Machine-learning estimates, not calculations

- orthorhombic FeAl3Si2(100)/cubic TaC(100): ML-r2SCAN+rVV10 interface separation energy 1.77 J/m2
- α-Al(110)/cubic CdF2(111): ML-r2SCAN+rVV10 (remark: this method failed a lab check: work of separation) interface separation energy 1.15 J/m2
- D88 Ti5Si3(10-10)/D03 LaMg3(100): ML-r2SCAN+rVV10 interface separation energy 2.41 J/m2
- hexagonal Sr(10-10)/orthorhombic Ba2ZnBi2(010): ML-r2SCAN+rVV10 (remark: this method failed a lab check: work of separation) interface separation energy 0.61 J/m2
- Pmmn CuTe(001) on I4/mmm Gd2BiO2(001): ML-r2SCAN+rVV10 interface separation energy 2.01 J/m2
- hexagonal ZnO(11-20)/NaCl-type HoN(100): ML-r2SCAN+rVV10 interface separation energy 1.46 J/m2
- P6/mmm YSi2(11-20) on Pm-3m YPt3(100): ML-r2SCAN+rVV10 interface separation energy 3.91 J/m2
- orthorhombic HfTe5(010)/tetragonal CoPt(101): ML-r2SCAN+rVV10 interface separation energy 1.04 J/m2
- rhombohedral Ca2PI(10-14)/orthorhombic BaAu2P4(001): ML-r2SCAN+rVV10 interface separation energy 0.95 J/m2
- Y2Si2O7(111) with an Ir(001) overlayer: ML-r2SCAN+rVV10 (remark: this method failed a lab check: a work of adhesion's change between two substrates) work of interfacial separation per unit area 1.32 J/m2
- hexagonal Ho(0001)/rhombohedral RbNdS2(0001): ML-r2SCAN+rVV10 (remark: this method failed a lab check: work of separation) interface separation energy 0.42 J/m2
- B2 HoRh(110)/monoclinic BaBiO3(10-1): ML-r2SCAN+rVV10 (remark: this method failed a lab check: work of separation) interface separation energy 3.62 J/m2
- cubic K2PtCl6(111)/cubic Rb2Te(111): ML-r2SCAN+rVV10 interface separation energy 0.26 J/m2
- cubic YMg(100)/SiO2(110) (I-42d): ML-r2SCAN+rVV10 (remark: this method failed a lab check: work of separation) interface separation energy 2.69 J/m2
- Si-terminated W5Si3(110) with a Fe(110) overlayer: ML-r2SCAN+rVV10 (remark: this method has passed no lab check, and failed one on pairs that react) work of interfacial separation per unit area 4.36 J/m2
- hexagonal NbSe2(0001)/orthorhombic CaTi2O4(010): ML-r2SCAN+rVV10 interface separation energy 1.32 J/m2
- tetragonal TiSb2(112)/tetragonal YSi2(001): ML-r2SCAN+rVV10 interface separation energy 1.45 J/m2
- orthorhombic Pt2Ge3(100)/cubic PbSe(110): ML-r2SCAN+rVV10 (remark: this method failed a lab check: work of separation) interface separation energy 1.24 J/m2
- L12 VIr3(100)/kesterite Cu2ZnSnS4(100): ML-r2SCAN+rVV10 (remark: this method failed a lab check: work of separation) interface separation energy 3.23 J/m2
- D03 Fe3Al(100)/orthorhombic SrCaSi(001): ML-r2SCAN+rVV10 (remark: this method failed a lab check: work of separation) interface separation energy 1.83 J/m2
- cubic HfRu(111)/rhombohedral NaLuS2(10-14): ML-r2SCAN+rVV10 (remark: this method failed a lab check: work of separation) interface separation energy 1.81 J/m2
- Bi2O3(−101) with a Re(0001) overlayer: ML-r2SCAN+rVV10 (remark: this method failed a lab check: a work of adhesion's change between two substrates) work of interfacial separation per unit area 1.59 J/m2
- orthorhombic ScGe(010)/cubic InSb(110): ML-r2SCAN+rVV10 (remark: this method failed a lab check: work of separation) interface separation energy 1 J/m2
- fcc Pt(111)/tetragonal TiAl3(112): ML-r2SCAN+rVV10 interface separation energy 5.49 J/m2
- α-MoB(001)/monoclinic TaSe3(10-1): ML-r2SCAN+rVV10 interface separation energy 0.92 J/m2
- Fd-3m ZrMo2(111) on R-3m RbDyS2(10-14): ML-r2SCAN+rVV10 (remark: this method failed a lab check: work of separation) interface separation energy 1.86 J/m2
- trigonal HfSe2(0001)/cubic Rb2TeCl6(111): ML-r2SCAN+rVV10 interface separation energy 0.23 J/m2
- orthorhombic BaPd(010)/orthorhombic NbB(111): ML-r2SCAN+rVV10 interface separation energy 1.53 J/m2
- cubic HfN(100)/TaN(10-10) (P-6m2): ML-r2SCAN+rVV10 interface separation energy 2.59 J/m2
- fcc Pb(100)/orthorhombic ZrPtGe(001): ML-r2SCAN+rVV10 interface separation energy 1.88 J/m2
- monoclinic BiVO4(11-1)/cubic RbCl(100): ML-r2SCAN+rVV10 interface separation energy 0.43 J/m2
- tetragonal Mn2Au(001)/hexagonal ZnO(11-20): ML-r2SCAN+rVV10 (remark: this method failed a lab check: work of separation) interface separation energy 2.19 J/m2